{"formula": "LiLa₂VO₆", "sg": "R3̄, rhombohedral", "xc": "ML-r2SCAN+U shifted to the HSE06 gap", "index of refraction along c at a wavelength of 589 nm": 2.37}
{"formula": "Si₃₄.₅Al₄.₃O₃₃.₁N₂₈.₂ glass", "xc": "ML-r2SCAN+rVV10", "remark": "a learned potential made the glass", "average distance between bonded atoms [Å]": 1.701}
{"formula": "LaYTiMnGeO8", "sg": "Pbcn", "xc": "ML-r2SCAN+SOC", "spin-orbit-induced spin splitting in the valence band [meV]": 0.00}
{"formula": "SiGeSe4", "sg": "P-42c", "xc": "ML-r2SCAN+rVV10", "ZPVE [meV per atom]": 34.8}
{"formula": "Ca3Np3V3Cu2O22", "sg": "P21/c", "xc": "ML-r2SCAN+U", "magnetization [T]": 0.036}
{"formula": "Ra2Ni3Bi4", "sg": "Ibam", "xc": "ML-DFT (r2SCAN)", "opaque-surface solar absorptance α_sol [%]": 49.1}
{"formula": "Ca₃InBiO₆", "sg": "R3̄c, rhombohedral", "xc": "ML-GW (G0W0 from r2SCAN)", "estimated band-gap energy (incl. SOC) [eV]": 3.56}
{"formula": "MnB₃", "sg": "Pm3̄m, cubic", "xc": "ML-DFT (r2SCAN)", "Poisson ratio (ν)": 0.175}
{"formula": "NiGa₂GeO₆", "sg": "P2₁, monoclinic", "case": "absolute temperature 300 K", "xc": "ML-r2SCAN+U", "tunnelling contribution as a percentage of thermal conductivity": 2.8}
{"formula": "MnF", "sg": "P4/mmm, tetragonal", "xc": "ML-DFT (r2SCAN)", "longitudinal sound velocity vL [km s⁻¹]": 5.34}
{"formula": "Hf₂IN₂F", "sg": "P3̄m1, trigonal", "xc": "ML-r2SCAN+SOC", "coefficient α of the SOC-induced valence-band spin splitting [eV Å]": 0.0000}
{"formula": "Ca₃Y₂Si₃O₁₂", "sg": "Ia3̄d, cubic", "xc": "ML-DFT (r2SCAN)", "pressure coefficient of the band gap dE_g/dP [meV/GPa]": 33}